Machine-learning estimates, not calculations

With ML-estimated HSE06, we obtain for interstitial Cu and substitutional As on the O site on neighbouring sites in quartz-type GeO2 (remark: shallow levels aren't counted) a +2/+1 thermodynamic level (from VBM) of 1.58 eV.

Calculations on a single In atom replacing Zr and W substituting for Zr side by side in baddeleyite (ZrO2) with ML-predicted HSE06 (remark: shallow levels aren't counted) yield an energy of the -1/-2 transition above the valence band top of 5 eV.

Calculations on gallium at an aluminum site beside arsenic on the nitrogen site in wurtzite AlN [P63mc] with ML-predicted HSE06 (remark: shallow levels aren't counted) yield a transition level above valence band (+2/+1) of 0.72 eV.

Calculations on the Cu_i-Mn_i pair in zinc-blende GaAs [F-43m] with surrogate HSE06 (remark: shallow levels aren't counted) yield a transition level above valence band (+2/+1) of 0.58 eV.